Compound	Symmetry	Case	Theory	Remark	Result
HgZn2S3	Cc	Zn vacancy, in the growth that favours it most	ML-r²SCAN+rVV10 with HSE06 band edges	further charges may be stable	formation energy with Fermi level in mid gap 1.56 eV
lithium tungsten selenide (LiW2Se6)	P-31m	-	ML-r²SCAN+U+rVV10	-	plasma frequency 2.10 eV
film of orthorhombic tin sesquisulfide (001) on tetragonal bismuth oxybromide (001)	-	-	ML-r²SCAN+rVV10 with HSE06 band edges	-	valence offset (film less substrate) 2.37 eV
intermetallic Hf5AuBi2	Pnma	-	ML-r2SCAN	-	formation energy -0.25 eV/atom
amorphous As51Al49 oxynitride with 13% N	-	-	ML-r2SCAN	a learned potential made the glass	formation energy -2.29 eV/atom
copper zirconium sulfide (Cu2ZrS3)	C2/m	P replacing S	ML-HSE06	further charges may be stable	transition level above valence band (0/-1) 0.17 eV
KBePO4	Pna21	F replacing O, in the growth limit that most favours this defect	ML-r²SCAN with HSE06 band edges	further charges may be stable	formation energy with Fermi level in mid gap 1.19 eV
zirconium titanium nitride (Zr4TiN5)	I4/m	-	ML-r2SCAN	-	formation energy -1.91 eV/atom